Surrogate-model predictions

Pnma Sb2S3(100) on R-3m Sr3V2O8(01-12) / estimated r²SCAN+rVV10 / work of separation (WoS): 0.44 J/m^2
orthorhombic Zr₂Se(100) on top of rhombohedral InSe(0001) / estimated r²SCAN+rVV10 (remark: this method failed a lab check: work of separation) / work of separation (WoS): 0.82 J/m^2
cubic SiC₂N₄(100) on top of cubic Rb₂S(111) / estimated r²SCAN+rVV10 / work of separation (WoS): 0.62 J/m^2
TiAl(101) in contact with Ca-terminated orthorhombic perovskite-structured CaSnO₃(010) / estimated r²SCAN+rVV10 (remark: this method failed a lab check: a work of adhesion's change between two substrates) / interfacial cleavage energy: 1.54 J/m^2
P4/mmm TaRu(101) on Fm-3m HoAs(100) / estimated r²SCAN+rVV10 / work of separation (WoS): 2.43 J/m^2
hexagonal Hf(0001) on top of orthorhombic Pd₇Se₄(110) / estimated r²SCAN+rVV10 / work of separation (WoS): 4.16 J/m^2
Pb(001) on Al-ended LiAlO2(101) (γ-LiAlO2 structure) / estimated r²SCAN+rVV10 (remark: this method failed a lab check: a work of adhesion's change between two substrates) / interfacial cleavage energy: 0.56 J/m^2
trigonal Ti₆O(0001) on top of trigonal Tm₂O₂S(0001) / estimated r²SCAN+rVV10 (remark: this method failed a lab check: work of separation) / work of separation (WoS): 2.9 J/m^2
hexagonal VP(101̄0) on top of cubic Au(110) / estimated r²SCAN+rVV10 / work of separation (WoS): 2.13 J/m^2
tetragonal W₅Si₃(100) on top of cubic Pd(111) / estimated r²SCAN+rVV10 / work of separation (WoS): 4.01 J/m^2
cubic RuTe₂(100) on top of tetragonal CdZnTe₂(001) [zincblende (100)] / estimated r²SCAN+rVV10 / work of separation (WoS): 0.72 J/m^2
orthorhombic Y₄C₅(010) on top of tetragonal Pt₂Si(100) / estimated r²SCAN+rVV10 / work of separation (WoS): 2.96 J/m^2
cubic BAs(111)B on top of tetragonal BaAu₂O₄(101) / estimated r²SCAN+rVV10 / work of separation (WoS): 3.53 J/m^2
I-42d CuBS2(101) on Pm-3m K3AuO(110) / estimated r²SCAN+rVV10 / work of separation (WoS): 0.56 J/m^2
cubic BAs(111)B on top of rhombohedral NaLuS₂(0001) / estimated r²SCAN+rVV10 / work of separation (WoS): 0.5 J/m^2
cubic VRh₃(100) on top of tetragonal CaWO₄(001) / estimated r²SCAN+rVV10 (remark: this method failed a lab check: work of separation) / work of separation (WoS): 1.99 J/m^2
hexagonal WB₂(0001) on top of tetragonal FePt(001) / estimated r²SCAN+rVV10 / work of separation (WoS): 6.32 J/m^2
orthorhombic MoO₃(100) on top of cubic NaH(100) / estimated r²SCAN+rVV10 / work of separation (WoS): 0.61 J/m^2
tetragonal PdHg(101) on top of orthorhombic MoP₂(010) / estimated r²SCAN+rVV10 / work of separation (WoS): 2.06 J/m^2
tetragonal Mo₃B₂(201) on top of monoclinic TiS₃(001) / estimated r²SCAN+rVV10 (remark: this method failed a lab check: work of separation) / work of separation (WoS): 1.94 J/m^2
orthorhombic W₂C(010) on top of hexagonal MoP(101̄0) / estimated r²SCAN+rVV10 / work of separation (WoS): 4.11 J/m^2
tetragonal Hf₅Te₄(110) on top of tetragonal AgAlTe₂(110) / estimated r²SCAN+rVV10 (remark: this method failed a lab check: work of separation) / work of separation (WoS): 0.64 J/m^2
monoclinic ZrS₃(001) on top of rhombohedral RhF₃(011̄2) / estimated r²SCAN+rVV10 / work of separation (WoS): 0.48 J/m^2
orthorhombic Cr₃C₂(100) on top of tetragonal Nb₃B₂(111) / estimated r²SCAN+rVV10 / work of separation (WoS): 4.86 J/m^2